ML-r2SCAN with hybrid band edges gives amorphous Sm1O0.91N0.39 on 4H-SiC (remark: a learned potential made the glass; this method failed a lab check; 4f levels left out) an electron barrier of -0.54 eV.